Surrogate-model predictions

Calculations on Pm-3m TmIn3 (111) with a P6/mmm SrPd5 (0001) overlayer with estimated r²SCAN+rVV10 yield a work of separation W_sep of 3.46 J/m^2.

Calculations on Pbcn Mo2C (010) with a Pm-3m HoRh (110) overlayer with estimated r²SCAN+rVV10 yield a work of separation W_sep of 3.57 J/m^2.

With estimated r²SCAN+rVV10, we obtain for P4/nmm BiOCl (001) with an Im-3m Li (100) overlayer (remark: this method failed a lab check: work of separation) a work of separation W_sep of 0.78 J/m^2.

With estimated r²SCAN+rVV10, we obtain for Pm-3m NdCd (111) with a P-31m Ta2N (0001) overlayer a work of separation W_sep of 3.47 J/m^2.

With estimated r²SCAN+rVV10, we obtain for P21/m TaSe3 (001) with a Pm-3m ZrRh3 (110) overlayer a work of separation W_sep of 2.24 J/m^2.

Calculations on Pbcm PbO (100) with a P-3m1 Mg3Sb2 (10-11) overlayer with estimated r²SCAN+rVV10 yield a work of separation W_sep of 0.35 J/m^2.

Calculations on Au (001) on MoO2 (−101) with estimated r²SCAN+rVV10 (remark: this method has passed no lab check, and failed one on pairs that react) yield a work of separation W_sep of 0.63 J/m^2.

Calculations on Pm-3m LaAlO3 (100) with a R-3m SrZrN2 (10-14) overlayer with estimated r²SCAN+rVV10 yield a work of separation W_sep of 1.24 J/m^2.

Calculations on P21/c LaVO4 (010) with a P63/mmc Ta3AlC2 (0001) overlayer with estimated r²SCAN+rVV10 (remark: this method failed a lab check: work of separation) yield a work of separation W_sep of 1.95 J/m^2.

Calculations on P63/mmc Hf (10-11) with a Pnma TiB (001) overlayer with estimated r²SCAN+rVV10 yield a work of separation W_sep of 5.33 J/m^2.

With estimated r²SCAN+rVV10, we obtain for R-3m As (0001) with a P6/mmm HfB2 (0001) overlayer a work of separation W_sep of 2.64 J/m^2.

With estimated r²SCAN+rVV10, we obtain for Na (110) on HfGeO4 (001) (remark: this method failed a lab check: a work of adhesion's change between two substrates) a work of separation W_sep of 1.62 J/m^2.